Values estimated by a neural network for materials that may not exist (not simulated directly).

Calculations on Be3As4Se in P-4m2 with ML-r²SCAN yield a max. phonon frequency of 605 1/cm.
Calculations on ordered Sr1.5Ca0.5Mg2As2O in #176 with ML-r²SCAN yield a max. phonon frequency of 535 1/cm.
With ML-r2SCAN+rVV10, we obtain for AlCaON in #29 a max. phonon frequency of 868 1/cm.
Calculations on Ti2GaC in #194 with ML-r²SCAN yield a max. phonon frequency of 680 1/cm.